Machine-learning estimates, not calculations

ML-estimated r²SCAN+rVV10 run on interface between RuAl(110) and Ti-terminated Ti2GaC(0001) (211 MAX structure) (remark: this method has passed no lab check, and failed one on pairs that react) finished: work of separation = 5 J/m^2
ML-estimated r²SCAN+rVV10 run on HfSi2(010) covered by MoP(10-10) finished: work of separation = 3.4 J/m^2
ML-estimated r²SCAN+rVV10 run on Fm-3m YH2(111) on Cmce CoGe2(110) finished: work of separation = 2.3 J/m^2
ML-estimated r²SCAN+rVV10 run on Ba2PbO4(112) covered by W2C(101) (remark: this method failed a lab check: work of separation) finished: work of separation = 3.6 J/m^2
ML-estimated r²SCAN+rVV10 run on K2PdCl4(001) covered by Rb2PtCl6(100) finished: work of separation = 0.6 J/m^2
ML-estimated r²SCAN+rVV10 run on Fm-3m Ir2P(111) on Fm-3m Na2Te(110) (remark: this method failed a lab check: work of separation) finished: work of separation = 1.1 J/m^2
ML-estimated r²SCAN+rVV10 run on ZnSnF6(01-12) covered by ilmenite-type CaSnO3(0001) finished: work of separation = 0.7 J/m^2
ML-estimated r²SCAN+rVV10 run on interface between Os(0001) and LiCl(001) (rock salt structure) (remark: this method failed a lab check: a work of adhesion's change between two substrates) finished: work of separation = 0.4 J/m^2
ML-estimated r²SCAN+rVV10 run on Pm-3m Na3OCl(100) on Pca21 PtGeSe(100) finished: work of separation = 1.5 J/m^2
ML-estimated r²SCAN+rVV10 run on TiSi(210) covered by ZrTe(10-11) finished: work of separation = 2.2 J/m^2
ML-estimated r²SCAN+rVV10 run on P63/mmc Co(10-11) on P312 SrGeTeO6(0001) (remark: this method failed a lab check: work of separation) finished: work of separation = 0.5 J/m^2
ML-estimated r²SCAN+rVV10 run on PtS(101) covered by NiSb2(010) (remark: this method failed a lab check: work of separation) finished: work of separation = 1.1 J/m^2